Estimated by a model fitted to DFT

Ce(001) deposited on W-terminated W₂B(001) (CuAl2 structure) by surrogate r²SCAN+rVV10 (remark: this method has passed no lab check, and failed one on pairs that react) -> work of separation 3.9 J/m²
rhombohedral TlBiS₂(01-12) on top of tetragonal ZnGeAs₂(100) by surrogate r²SCAN+rVV10 -> work of separation 0.7 J/m²
marcasite-type CuSe₂(010) on top of cubic InP(110) by surrogate r²SCAN+rVV10 (remark: this method failed a lab check: work of separation) -> work of separation 0.5 J/m²
P3121 GaPO4(0001) on P63/mmc BaAgSb(0001) by surrogate r²SCAN+rVV10 -> work of separation 2.2 J/m²